Estimates for ideal, clean interfaces

crystal  functional  remark  result
C2/m NbSb2(001) on Pnma Fe3C(010)  estimated r2SCAN+rVV10  -  work of interfacial separation 3.57 J m⁻²
L12 ThRh$_3$(100)/tetragonal Mo$_2$N(100)  estimated r2SCAN+rVV10  -  work of interfacial separation 5.11 J m⁻²
tetragonal WO$_3$(001)/trigonal Ag$_2$BaS$_2$(0001)  estimated r2SCAN+rVV10  -  work of interfacial separation 0.27 J m⁻²
Pnma GeS(100) on R-3m MgCN2(11-20)  estimated r2SCAN+rVV10  -  work of interfacial separation 0.39 J m⁻²
rhombohedral RbErO$_2$(0001)/orthorhombic Ba$_3$P$_4$(010)  estimated r2SCAN+rVV10  -  work of interfacial separation 0.3 J m⁻²
hexagonal SrAg$_5$(10-10)/hexagonal MoP(10-11)  estimated r2SCAN+rVV10  -  work of interfacial separation 2.09 J m⁻²
P63/mmc Er(10-10) on C2/m Gd3BiO3(001)  estimated r2SCAN+rVV10  this method failed a lab check: work of separation  work of interfacial separation 2.16 J m⁻²
face-centered cubic Pd(111)/tetragonal SnO$_2$(101)  estimated r2SCAN+rVV10  this method failed a lab check: work of separation  work of interfacial separation 2.07 J m⁻²
cubic PrB$_6$(111)/hexagonal NbN(10-10)  estimated r2SCAN+rVV10  -  work of interfacial separation 1.62 J m⁻²
body-centered cubic Ta(100)/orthorhombic MgSiN$_2$(100)  estimated r2SCAN+rVV10  this method failed a lab check: work of separation  work of interfacial separation 2.71 J m⁻²
cubic Ge(100)/tetragonal LaOF(001)  estimated r2SCAN+rVV10  -  work of interfacial separation 0.89 J m⁻²
R-3m LiPb(10-11) on F-43m AlP(110)  estimated r2SCAN+rVV10  this method failed a lab check: work of separation  work of interfacial separation 0.94 J m⁻²
cubic MgAu(100)/rhombohedral Bi(01-15)  estimated r2SCAN+rVV10  -  work of interfacial separation 1.21 J m⁻²
tetragonal HfH$_2$(112)/ζ-Fe2N-type W$_2$C(010)  estimated r2SCAN+rVV10  -  work of interfacial separation 3.79 J m⁻²
hexagonal NiSb(10-10)/face-centered cubic Th(100)  estimated r2SCAN+rVV10  -  work of interfacial separation 2.3 J m⁻²
P63/mmc Co(0001) on Pnma IrSi(010)  estimated r2SCAN+rVV10  -  work of interfacial separation 3.95 J m⁻²
antifluorite Ir$_2$P(111)/monoclinic BiO$_2$(111)  estimated r2SCAN+rVV10  this method failed a lab check: work of separation  work of interfacial separation 2.65 J m⁻²
cubic LaPd$_3$(111)/tetragonal Ba$_2$TiSi$_2$O$_8$(110)  estimated r2SCAN+rVV10  this method failed a lab check: work of separation  work of interfacial separation 1.72 J m⁻²
Ni(001) on LaAlO3(11−20) (rhombohedral perovskite structure)  estimated r2SCAN+rVV10  this method failed a lab check: a work of adhesion's change between two substrates  work of separation (WoS) 1.61 J m⁻²
Pm-3m HoHg(111) on Fm-3m PbSe(100)  estimated r2SCAN+rVV10  this method failed a lab check: work of separation  work of interfacial separation 1.84 J m⁻²
Fddd TiSi2(010) on I4/mmm TiAl3(112)  estimated r2SCAN+rVV10  -  work of interfacial separation 2.85 J m⁻²
orthorhombic ZrSi(111)/MAX-phase Zr$_2$InN(0001)  estimated r2SCAN+rVV10  -  work of interfacial separation 3.31 J m⁻²
Li-terminated LiAlO$_2$(101) (γ-LiAlO2 structure) with an Au(111) overlayer  estimated r2SCAN+rVV10  this method failed a lab check: a work of adhesion's change between two substrates  work of separation (WoS) 0.55 J m⁻²
trigonal HfTe$_2$(0001)/monoclinic Ta$_2$Se$_3$(10-1)  estimated r2SCAN+rVV10  -  work of interfacial separation 0.33 J m⁻²